Surrogate-model predictions

Compound	Symmetry	System	Theory	Remark	Result
alpha-Al2O3	-	nearest-neighbor Si_Al–Cu_i pair	ML-predicted DFT-HSE06	-	binding energy (positive if they attract) (Si_Al(-1) + Cu_i(-1) → Si_Al–Cu_i(-2)) 2.17 eV
4H-SiC	-	nearest-neighbor B_C–Cl_i pair	ML-predicted DFT-HSE06	-	binding energy (positive if they attract) (B_C(0) + Cl_i(+1) → B_C–Cl_i(+1)) 1.51 eV
diamond-cubic Ge	Fd-3m	Pd on Ge's site next to Sn on Ge's site	surrogate DFT-HSE06	shallow levels aren't counted	transition level above valence band (0/-1) 0.46 eV
monoclinic HfO2	P21/c	interstitial N next to interstitial N	ML-estimated DFT-HSE06	-	binding energy (positive if they attract) (N_i(-3) + N_i(-3) → N_i–N_i(-6)) -1.05 eV